Estimated by a model fitted to DFT

According to ML-estimated HSE06, a complex of the H interstitial and C at an interstitial site at nearest-neighbour separation in HfO2 (space group Pca21) (remark: shallow levels aren't counted) has a -1/-3 charge-state transition energy above the VBM of 4.57 eV.

At the estimated HSE06 level, Sb on the Si sublattice as a nearest neighbour of N substituting for C in 4H-SiC (remark: shallow levels aren't counted) shows a ε(+1/0) − E_V of 2.18 eV.

At the estimated HSE06 level, the nearest-neighbour configuration of an extra Ga atom between lattice sites and substitutional O on the N site in alpha-GaN (remark: shallow levels aren't counted) shows an energy of the +4/+2 transition above the valence band top of 1.2 eV.